SrRhZn11 in C2/m; ML-r2SCAN meta-GGA; plasma frequency: 4.68 eV
Cu2Ru4Ga3 in C2/c; ML-r2SCAN meta-GGA; plasma frequency: 3.07 eV
Ca2RuIn in R3m; ML-r2SCAN meta-GGA; plasma frequency: 3.46 eV
Ga5Si in Cmmm; ML-r2SCAN meta-GGA; plasma frequency: 9.91 eV
Sr3Rh3Sn in Cmcm; ML-r2SCAN meta-GGA; plasma frequency: 2.63 eV
Y5Cu3Sn3Sb5P in Pnma; ML-r2SCAN+rVV10; plasma frequency: 2.69 eV
Sc6AsSe3 in Fdd2; ML-r2SCAN meta-GGA; plasma frequency: 1.64 eV
Y3MgIn2 in P4/mmm; ML-r2SCAN meta-GGA; plasma frequency: 2.91 eV